Values estimated by a neural network for materials that may not exist (not simulated directly).

La8Th8SnBi8Te7 (space group P6/mmm) | ML-r²SCAN+rVV10 (remark: without LO-TO splitting) | maximum zone-center phonon frequency (no LO-TO splitting): 158 1/cm
Nb2GeSeS2 (space group Cm) | ML-r²SCAN+rVV10 (remark: without LO-TO splitting) | maximum zone-center phonon frequency (no LO-TO splitting): 388 1/cm
Pb2WF8 (space group P-1) | ML-r²SCAN+U+rVV10 (remark: without LO-TO splitting) | maximum zone-center phonon frequency (no LO-TO splitting): 606 1/cm
SiV4Se8 (space group F-43m) | ML-r²SCAN+U (remark: without LO-TO splitting) | maximum zone-center phonon frequency (no LO-TO splitting): 375 1/cm
Ti7CoAs8S28O4 (space group P41) | ML-PBEsol+U (remark: without LO-TO splitting) | maximum zone-center phonon frequency (no LO-TO splitting): 614 1/cm
Mn(C2H4)(SO4) (space group Pccn) | ML-DFT-r2SCAN (remark: without LO-TO splitting) | maximum zone-center phonon frequency (no LO-TO splitting): 3267 1/cm
SrBi4ZnO12 (space group P21/m) | ML-DFT-r2SCAN (remark: without LO-TO splitting) | maximum zone-center phonon frequency (no LO-TO splitting): 648 1/cm
SiTe2 (space group P-3m1) | ML-r²SCAN+rVV10 (remark: without LO-TO splitting) | maximum zone-center phonon frequency (no LO-TO splitting): 333 1/cm
GeCo(PO4)2 (space group I-4m2) | ML-r²SCAN+U (remark: without LO-TO splitting) | maximum zone-center phonon frequency (no LO-TO splitting): 1167 1/cm
In2TeS4 (space group P42/mcm) | ML-r²SCAN+rVV10 (remark: without LO-TO splitting) | maximum zone-center phonon frequency (no LO-TO splitting): 368 1/cm
K2O (space group Fm-3m) | ML-r²SCAN+rVV10 (remark: without LO-TO splitting) | maximum zone-center phonon frequency (no LO-TO splitting): 218 1/cm
GaSe2 (space group C2) | ML-r²SCAN+D4 (remark: without LO-TO splitting) | maximum zone-center phonon frequency (no LO-TO splitting): 283 1/cm
Lu3ZnTe3AsSe (space group C2) | ML-r²SCAN+rVV10 (remark: without LO-TO splitting) | maximum zone-center phonon frequency (no LO-TO splitting): 205 1/cm
Be4ThN4 (space group I41/amd) | ML-r²SCANh (remark: without LO-TO splitting) | maximum zone-center phonon frequency (no LO-TO splitting): 981 1/cm
KAuS (space group Cmcm) | ML-r²SCAN+rVV10 (remark: without LO-TO splitting) | maximum zone-center phonon frequency (no LO-TO splitting): 324 1/cm
K3DySb2O6 (space group P-3m1) | ML-DFT-r2SCAN (remark: without LO-TO splitting) | maximum zone-center phonon frequency (no LO-TO splitting): 773 1/cm
RbPO2 (space group P21/c) | ML-DFT-r2SCAN (remark: without LO-TO splitting) | maximum zone-center phonon frequency (no LO-TO splitting): 1075 1/cm
Lu4Sc4FeAl7O24 (space group I41/a) | ML-DFT-HSE06 (remark: without LO-TO splitting) | maximum zone-center phonon frequency (no LO-TO splitting): 819 1/cm
B10H16MgO10 (space group P-1) | ML-r²SCAN+U+rVV10 (remark: without LO-TO splitting) | maximum zone-center phonon frequency (no LO-TO splitting): 3279 1/cm
Ba2UO3N (space group Immm) | ML-r²SCAN+rVV10 (remark: without LO-TO splitting) | maximum zone-center phonon frequency (no LO-TO splitting): 674 1/cm
SrV5Ni2O16 (space group P212121) | ML-r²SCAN+U (remark: without LO-TO splitting) | maximum zone-center phonon frequency (no LO-TO splitting): 991 1/cm
K8Tl3MgNbO3F12 (space group I4mm) | ML-DFT-r2SCAN (remark: without LO-TO splitting) | maximum zone-center phonon frequency (no LO-TO splitting): 670 1/cm
ordered Sr0.5Ca1.5Si (space group P21/m) | ML-DFT-r2SCAN (remark: without LO-TO splitting) | maximum zone-center phonon frequency (no LO-TO splitting): 276 1/cm
PtAs2O7 (space group Imm2) | ML-DFT-r2SCAN (remark: without LO-TO splitting) | maximum zone-center phonon frequency (no LO-TO splitting): 927 1/cm
Tl3NiIr2O9 (space group P-3m1) | ML-r²SCAN+U (remark: without LO-TO splitting) | maximum zone-center phonon frequency (no LO-TO splitting): 683 1/cm
Sr2Cu4SiO8 (space group P4/mnc) | ML-DFT-r2SCAN (remark: without LO-TO splitting) | maximum zone-center phonon frequency (no LO-TO splitting): 903 1/cm
Y6BiSe4 (space group Cmm2) | ML-r²SCAN+rVV10 (remark: without LO-TO splitting) | maximum zone-center phonon frequency (no LO-TO splitting): 221 1/cm
Zn2Sn2Sb3N (space group C2) | ML-r²SCAN+rVV10 (remark: without LO-TO splitting) | maximum zone-center phonon frequency (no LO-TO splitting): 496 1/cm
Na12AtI7O2 (space group R-3c) | ML-r²SCAN+rVV10 (remark: without LO-TO splitting) | maximum zone-center phonon frequency (no LO-TO splitting): 436 1/cm
LiAc2WO6 (space group P21/c) | ML-r²SCAN+U+rVV10 (remark: without LO-TO splitting) | maximum zone-center phonon frequency (no LO-TO splitting): 733 1/cm
Ca4Ta2O9 (space group P-3c1) | ML-r²SCAN+U (remark: without LO-TO splitting) | maximum zone-center phonon frequency (no LO-TO splitting): 778 1/cm
La3Ag3SeS8 (space group R-3m) | ML-DFT-r2SCAN (remark: without LO-TO splitting) | maximum zone-center phonon frequency (no LO-TO splitting): 287 1/cm